Surrogate-model predictions for possibly hypothetical materials (not simulated directly):

| Compound | Symmetry | Case | Theory | Remark | Result |
|---|---|---|---|---|---|
| a-Ge₀.₆Si₀.₄O₂/GaN heterojunction | - | - | ML-r2SCAN with hybrid band edges | a learned potential made the glass; this method failed a lab check | electron barrier height 1.9 eV |
| K5P2I | I4/mcm | - | ML-r2SCAN+rVV10 | - | G 11 GPa |
| glassy Al₁₈.₅Si₁₁Y₈.₃O₆₂.₂ | - | - | ML-r2SCAN meta-GGA | a learned potential made the glass | ε(0) 9 |
| zincblende AgF (110) surface | - | from the bulk band edges | ML-HSE06 hybrid DFT | - | ionization potential 7.2 eV |
| V₂CrBPO₉ | C2/c | - | ML-HSE06 hybrid DFT | without LO-TO splitting | maximum zone-center phonon frequency (no LO-TO splitting) 1167 cm-1 |
| Y₂Cu₂Ga | Cmmm | - | ML-r2SCAN meta-GGA | - | estimated band gap 0.0 eV |
| Ba4As2Se | I-42d | (112) surface | ML-r2SCAN meta-GGA | - | surface energy γ 0.6 J m-2 |
| Ba3In2O6 | I4/mmm | Cl on O's site | ML-HSE06 hybrid DFT | further charges may be stable | E(0/+) - E_VBM 2.1 eV |
| Ba(IO3)2 | Pa-3 | K on Ba's site | an ML model of the study of a defect (r2SCAN, against HSE06's band edges, with one trapped carrier's self-interaction removed) | further charges may be stable | formation energy of the defect with the Fermi level at mid-gap, under growth conditions that favour it 0.2 eV |
| MoP (0001) (P6̄m2)/SrTe (100) (Fm3̄m) interface | - | - | ML-r2SCAN+rVV10 with HSE06 band edges | this method failed a lab check | n-type Schottky barrier height 0.2 eV |
| Ra₂SrCaF₈ | R3 | - | ML-r2SCAN+rVV10 | - | effective hole mass 8 m_e |
| MgFe₃O₄ | Pmn2₁ | - | ML-r2SCAN+U | without LO-TO splitting | maximum zone-center phonon frequency (no LO-TO splitting) 595 cm-1 |
| amorphous Si50Ta34Ti16 oxynitride with 35% N | - | - | ML-r2SCAN meta-GGA | a learned potential made the glass | energy of formation per atom -2.2 eV/atom |
| β-Ga₀.₇₅Al₁.₂₅O₃/β-Al₁.₅In₀.₂₅Ga₀.₂₅O₃ interface on β-AlGaO₃(010) | - | - | an ML model of a dielectric-dependent hybrid + spin-orbit coupling | this method failed a lab check | ΔEv (β-Al₁.₂₅Ga₀.₇₅O₃ relative to β-Al₁.₅In₀.₂₅Ga₀.₂₅O₃) 0.1 eV |
| Hf₆Sc₄Ti₅B₃₀ | C222₁ | - | ML-r2SCAN meta-GGA | - | plasma energy 3.7 eV |
| glassy Sn₂₃Ge₆.₅W₂.₉O₆₇.₆ | - | - | ML-r2SCAN+rVV10 | a learned potential made the glass | ΔE_form -1.7 eV/atom |
| ordered Mg₀.₂₅Zn₀.₇₅Se | P4̄3m | interstitial Zn (Znᵢ) diffusion, ion charge: 2, path: the easiest | ML-HSE06 on a learned potential's paths | - | Em 0.7 eV |
| K (100) (Im3̄m) on top of LaAlO₃ (011̄2) (R3̄c) | - | - | ML-r2SCAN+rVV10 | this method failed a lab check | W_sep 0.9 J m-2 |
| Ba₃RaLi₈Si₄ | P4̄3m | Ra-on-Li antisite defect | ML-r2SCAN with HSE06 band edges | further charges may be stable | E(0/+) - E_VBM 0.5 eV |
| Mn₃GaC₂ | P6₃/mmc | - | ML-r2SCAN meta-GGA | - | estimated band gap 0.0 eV |
| K₂CuF₄ | R3̄ | - | ML-r2SCAN+U and HSE06 | - | εs 5.9 |
| monolayer Bi2Se3 on CoSi2(110) | - | - | ML-r2SCAN+rVV10 with HSE06 band edges | this method failed a lab check | n-type Schottky barrier height -0.6 eV |
| amorphous As23Si23Te26S28 | - | - | ML-r2SCAN+D3 | a learned potential made the glass | estimated bandgap without tail states 1.7 eV |
| Co₂GeIn₃ | Cmce | In vacancy (V_{In}) diffusion, path: the easiest | ML-r2SCAN on a learned potential's paths | - | Em 0.6 eV |